Crystal & Symmetry & Case & Functional & Remark & Result \\
\hline
SiO$_2$-B$_2$O$_3$-Al$_2$O$_3$ glass (molar ratio 54:26.3:19.7) & - & - & ML-r²SCAN & a learned potential made the glass & static dielectric constant 4.41 \\
FeMn$_2$O$_3$ & P2 & - & ML-r²SCAN+U & - & hole mass 4.7 m_e \\
FeB4 on GaAs(110) & - & - & ML-r²SCAN & - & interface energy 1.81 J/m² \\
(0001) lanthanum diiodide surface & P$\bar{3}$m1 & - & ML-r²SCAN+D4 & - & work function 3.59 eV \\
SiAs$_2$Se$_4$ & Pccm & - & ML-r²SCAN & - & formation energy -0.16 eV per atom \\
W$_4$LuDyK$_2$O$_{16}$ & C2/c & - & ML-r²SCAN & without LO-TO splitting & highest zone-center phonon frequency 945 cm⁻¹ \\
hexagonal Pt$_2$B (10$\bar{1}$0) contact to monoclinic Cu$_2$SnS$_3$ (010) & - & - & ML-r²SCAN+rVV10 with HSE06 band edges & this method failed a lab check & electron barrier 0.01 eV \\
Mg$_{23}$La$_6$N & Fm$\bar{3}$m & - & ML-r²SCAN & - & formation energy -0.23 eV per atom \\
MoSn$_2$O$_5$ & P2$_1$/c & neutral V$_{O}$ defect, under oxygen-rich conditions & ML-r²SCAN+rVV10 & - & formation energy 4.03 eV \\
Ba$_6$LaYB$_6$O$_{18}$ & R$\bar{3}$ & - & ML-r²SCAN & - & bulk modulus 72 GPa \\
PbTiO$_3$/AgNbO$_3$ heterojunction grown on BaSn$_{0.5}$Ge$_{0.5}$O$_3$(001) & - & - & an ML model of a dielectric-dependent hybrid + spin-orbit coupling & this method failed a lab check & hole barrier from the first layer into the second 0.32 eV \\
ZrO$_2$-Bi$_2$O$_3$-TiO$_2$ glass (molar ratio 64.2:23.5:12.3) & - & - & ML-r²SCAN+rVV10 & a learned potential made the glass & density 6.66 g/cm³ \\
In (101)/BaO-terminated BaSnO$_3$ (001) (cubic perovskite structure) interface & - & - & ML-r²SCAN+rVV10 with HSE06 band edges & - & electron barrier -0.46 eV \\
magnesium gallium oxide & Fd$\bar{3}$m & - & ML-r²SCAN & - & static dielectric constant 9.7 \\
AlP/In$_{0.0625}$Al$_{0.875}$Ga$_{0.0625}$As heterojunction grown on In$_{0.875}$Al$_{0.125}$P(001) & - & - & ML-HSE06 + spin-orbit coupling & this method failed a lab check & electron barrier from the first layer into the second 0.46 eV \\
ZnGe2Pd6Rh2 & C2/m & - & ML-r²SCAN & - & bulk modulus 173 GPa \\
chalcopyrite AlGaP$_2$ & - & P$_{Al}$ defect & ML-HSE & further charges may be stable & transition level above valence band (0/-1) 2.17 eV \\
FeAl2O4 & Imma & (001) surface & ML-r²SCAN & - & surface energy 1.44 J/m² \\
ThCuNTe & P4/nmm & - & ML-r²SCAN & - & predicted band gap 1.25 eV \\
TbKP$_2$S$_6$ & P$\bar{1}$ & - & ML-r²SCAN & 4f levels left out & predicted band gap 2.95 eV \\
SrHfO$_3$/Sr$_x$Pb$_{1-x}$SnO$_3$ (x = 0.5) heterojunction grown on PrScO$_3$(001) & - & - & an ML model of a dielectric-dependent hybrid + spin-orbit coupling & this method failed a lab check & electron barrier from the first layer into the second -2.15 eV \\
In$_{0.125}$Al$_{0.75}$Ga$_{0.125}$N/Al$_x$Ga$_{1-x}$N (x = 0.4375) heterojunction grown on GaN(0001) & - & - & ML-HSE06 + spin-orbit coupling & this method failed a lab check & electron barrier from the first layer into the second 0.02 eV \\
cubic TiC (100) contact to rhombohedral LiRhO$_2$ (0001) & - & - & ML-r²SCAN+rVV10 with HSE06 band edges & this method failed a lab check & electron barrier 2.17 eV \\
Al (001)/CaCO$_3$ (10$\bar{1}$4) (calcite structure) interface & - & - & ML-r²SCAN+rVV10 with HSE06 band edges & - & electron barrier 2.90 eV \\
As4VO7 & Cmcm & - & ML-r²SCAN+U and HSE06 & - & electronic permittivity 3.87 \\
two-layer TcO$_3$F & - & - & ML-r²SCAN+rVV10 & this method failed a lab check & work of separation 0.277 J/m² \\
AlIn$_2$Ag$_3$Te$_6$ & C2 & - & ML-r²SCAN and r²SCAN+rVV10 & - & electronic permittivity 8.9 \\
(111) Au$_7$Ag surface & Fm$\bar{3}$m & - & an ML model of the study of adsorption in HSE06+D4 (starting from r²SCAN's structures) & - & adsorption energy of H by HSE06+D4 0.05 eV \\
glassy Fe$_{84}$Au$_{16}$ & - & - & ML-r²SCAN & a learned potential made the glass & formation energy 0.12 eV/atom \\
orthorhombic ScSi (111) contact to cubic BaSnO$_3$ (100) & - & - & ML-r²SCAN+rVV10 with HSE06 band edges & this method failed a lab check & electron barrier -0.64 eV \\
Sn$_2$ZnBeO$_4$ & I$\bar{4}$ & Zn$_{Be}$ defect, under the most favorable growth conditions for the defect & ML-r²SCAN+rVV10 with HSE06 band edges & further charges may be stable & formation energy with Fermi level in mid gap 0.03 eV \\
SnSr$_3$ & Pnma & - & ML-r²SCAN & - & shear modulus 13.3 GPa \\